Predictions of a model fitted to DFT for real and hypothetical materials (not simulated directly):

Formula; Symmetry; Functional; Index of refraction along c at a wavelength of 589 nm
C5H9DyN2O8; #20; ML-r2SCAN+rVV10 shifted to the HSE06 gap; 1.59